Predictions of a model fitted to DFT.

We ran ML-r2SCAN+rVV10 on the InN(101̄0) surface (P6₃mc, no. 186) (from the bulk band edges) and found that its E_vac − E_VBM is 5.36 eV. When Na₂Al₂O₇B₂ (P3̄1c, no. 163) is calculated with ML-r²SCAN, the predicted energy band gap is 5.04 eV. We ran ML-r²SCAN on a Co₃Zr/a-HfO₂ gate stack, with 7 interfacial O atoms per nm² (remark: a learned potential made the glass) and found that its unrelaxed Wad is 3.45 J/m^2. When RuNi₂₄Mn₅O₃₀ (C2/m, no. 12) is calculated with ML-r2SCAN+U, the predicted energy band gap is 0.85 eV. We ran an ML model of a dielectric-dependent hybrid + SOC on CaSnO₃/KTa₀.₂₅Nb₀.₇₅O₃, (001) orientation, at the in-plane lattice constant of Na₀.₅Ag₀.₅TaO₃ (remark: this method failed a lab check) and found that its CBO (second layer relative to the first layer) is -1.40 eV. We ran ML-r²SCAN on largely disordered AgPb on amorphous Al2O3 with 4.5 O/nm² between them (remark: a learned potential made the glass) and found that its unrelaxed Wad is 2.17 J/m^2. When amorphous Hf61Zr19Al16Si4 oxynitride with 21% N is calculated with ML-r2SCAN with HSE06's shift (remark: a learned potential made the glass; this method failed a lab check), the predicted Tauc gap is 3.92 eV. We ran ML-r²SCAN on TiAl3 on AlGaN2(0001) and found that its specific interfacial energy is 0.13 J/m^2. We ran ML-r²SCAN on La₄O₄SeS₂ (Amm2, no. 38) and found that its high-frequency dielectric constant ε∞ (r2SCAN) is 5.59. When the Al₅As₃O₃(101̄) surface (P2₁, no. 4) is calculated with ML-r2SCAN+rVV10, the surface energy γ is 0.94 J/m^2. When Ta₅N₃ (P321, no. 150) is calculated with ML-PBEsol, the formation energy per atom is -1.07 eV per atom. We ran ML-r2SCAN+U on neutral V_Br in FePtBr₅ (P2₁/c, no. 14) (Br-rich) and found that its defect formation enthalpy ΔHf is 1.78 eV. We ran ML-r2SCANh on Nb₂CaO₆ (C222₁, no. 20) (remark: without LO-TO splitting) and found that its highest optical phonon frequency at Γ is 910 cm^-1. We ran ML-r²SCAN on a Ba₃Rh/a-ZrO₂ gate stack (remark: a learned potential made the glass) and found that its unrelaxed Wad is 2.61 J/m^2. When XeBr2 (P4/m) is calculated with ML-r²SCAN, the average lattice thermal conductivity κL at 300 K without isotope scattering (Boltzmann transport equation, r2SCAN) is 0.48 W/mK. We ran an ML model of a dielectric-dependent hybrid + SOC on β-AlIn₀.₅Ga₀.₅O₃/β-(In₀.₁₂₅Ga₀.₈₇₅)₂O₃, (001) orientation, at the in-plane lattice constant of β-Al₁.₅In₀.₅O₃ (remark: this method failed a lab check) and found that its VBO (first layer relative to the second layer) is 0.00 eV.